## FeAl on a 3C-SiC (001) substrate
ML-r2SCAN results
interface energy: 2.05 J/m^2

## TiRh3 on an InAlP2 (110) substrate
ML-r2SCAN results
interface energy: -0.07 J/m^2

## ZrRuSi on a Ga2AsP (001) substrate
ML-r2SCAN results
interface energy: 0.62 J/m^2

## Ca3Au on a 3C-SiC (001) substrate
ML-r2SCAN results
interface energy: 1.38 J/m^2

## ZrPt3 on an InGaP2 (110) substrate
ML-r2SCAN results
interface energy: 0.76 J/m^2

## Zr3Ir on a Cd2SeTe (001) substrate
ML-r2SCAN results
interface energy: -0.47 J/m^2

## Zr3Au on Cd2SeTe(001)
ML-r2SCAN results
interface energy: -0.38 J/m^2

## MnSi on AlGaN2(0001)
ML-r2SCAN results
interface energy: 2.45 J/m^2

## Li on a Ga2AsP (110) substrate
ML-r2SCAN results
interface energy: -2.71 J/m^2

## ScRh on GaN(000-1)
ML-r2SCAN results
interface energy: 1.29 J/m^2

## TiN on a BAs (001) substrate
ML-r2SCAN results
interface energy: 1.67 J/m^2

## ScSb on a Ge (001) substrate
ML-r2SCAN results
interface energy: 0.61 J/m^2

## MgPd on Si(110)
ML-r2SCAN results
interface energy: 0.53 J/m^2

## ScCo2 on a N-terminated diamond (001) substrate
ML-r2SCAN results
interface energy: 2.07 J/m^2

## Nb3Rh on AlGaSb2(001)
ML-r2SCAN results
interface energy: 0.59 J/m^2

## Ti3Cu4 on a CdTe (001) substrate
ML-r2SCAN results
interface energy: 0.18 J/m^2

## Re on a β-Ga2O3 (100) substrate
ML-r2SCAN results
interface energy: 2.38 J/m^2

## Pt3In on a Si (001) substrate, with interfacial Cl
ML-r2SCAN results
interface energy: -1.01 J/m^2

## Y5Si3 on a SiGe (110) substrate
ML-r2SCAN results
interface energy: 0.11 J/m^2

## LaRh3 on a Ga2AsP (001) substrate
ML-r2SCAN results
interface energy: -0.59 J/m^2

## Zr5Pb3 on InP(110)
ML-r2SCAN results
interface energy: -0.77 J/m^2

## Zr on an AlSb (110) substrate
ML-r2SCAN results
interface energy: -0.27 J/m^2

## WP2 on an InAlP2 (001) substrate
ML-r2SCAN results
interface energy: 1.45 J/m^2

## Lu on an InGaAs2 (110) substrate
ML-r2SCAN results
interface energy: -3.27 J/m^2